A fitted model's guesses for materials that may not exist (not calculations).

- PuP2S6 (P42/m), at a temperature of 300 K: ML-r²SCAN+rVV10 isotopically pure lattice thermal conductivity 2.4 W/(m K)
- CrSi/CdTe(110) metal-semiconductor junction: ML-r2SCAN interface energy 1.8 J/m²
- Al3Te5 (P-1), interstitial H, in the growth that favours it most: ML-r²SCAN with HSE06 band edges (remark: further charges may be stable) formation energy with Fermi level in mid gap 1.1 eV
- NaSbO3/BiInO3 on AgNbO3(001): an ML model of a dielectric-dependent hybrid with spin–orbit coupling (remark: this method failed a lab check) hole barrier from the first layer into the second -1.5 eV